Estimates from a network trained on simulations for materials that may not exist:

According to ML-evGW0, rhombohedral MgBi₆Sb₆O₂₀ (#166) has an estimated energy gap of 3.8 eV.
According to ML-r2SCAN meta-GGA, orthorhombic Sr₂IrSi₃ (#69) has an estimated energy gap of 0.0 eV.
According to ML-r2SCAN+U, Sr7Mn4Al2V2O21 (C2/m) has a modulus of rigidity (G) of 89 GPa.
According to ML-r2SCAN meta-GGA, a single P ↔ Ga site swap in trigonal GaCo₄GeP₄ (#143) (charge: 0) has a swap energy ΔE_swap for two nearby atoms of 1.4 eV.
According to ML-HSE06 hybrid DFT, C18H15I6NO5 (P1) has an estimated energy gap of 3.2 eV.
According to ML-r2SCAN meta-GGA, amorphous Sn66Bi29Zn5 oxide (remark: a learned potential made the glass) has a total dielectric constant (electronic + ionic) of 18.
At the ML-r2SCAN meta-GGA level, monoclinic LaY₇Mg₂Au (#12) shows a bare plasma frequency ωpl of 1.7 eV.
At the ML-r2SCAN+rVV10 level, amorphous Hf₀.₇₇Si₀.₂₃O₁.₄₅N₀.₃₆ (remark: a learned potential made the glass) shows a Young's modulus of 141 GPa.
At the ML model of the study of adsorption in HSE06 (starting from r2SCAN's structures) level, orthorhombic BeZn₂Si₃As₆ (010) (#33) shows a HSE06 adsorption energy of H of -0.1 eV.
At the ML-r2SCAN with HSE06's shift level, amorphous TiO₂-Nb₂O₅-HfO₂ (molar ratio 88.3:6.4:5.3) (remark: a learned potential made the glass; this method failed a lab check) shows an estimated optical gap E_opt from Tauc extrapolation of 4.0 eV.
According to ML-r2SCAN meta-GGA, amorphous SiO2/HfO2 with an oxide layer of 50% Ac and 50% Tc (remark: a learned potential made the glass; this method failed a lab check; the HfO2 is largely crystalline) has a Vth change of -0.49 V.
At the ML-r2SCAN on a learned potential's paths level, iodine vacancy diffusion in beta-lithium iodate (ion charge: 3, path: the easiest) shows a diffusion barrier of 1.2 eV.
According to ML-r2SCAN+rVV10, triclinic As₂Se₂S (#2) has a hole effective mass of 1.1 m0.
At the ML-r2SCAN+rVV10 level, amorphous La₂O₃–HfO₂–SrO (37 mol% La₂O₃, 56.2 mol% HfO₂, 6.8 mol% SrO) (remark: a learned potential made the glass) shows a formation energy relative to the pure elements of -3.7 eV atom⁻¹.
At the ML-HSE06 hybrid DFT level, Ta16S31 (Cc) shows an estimated energy gap of 0.0 eV.
According to ML-r2SCAN+rVV10, rhombohedral Rb₄CdAs₂ (#166) has a compression modulus of 15 GPa.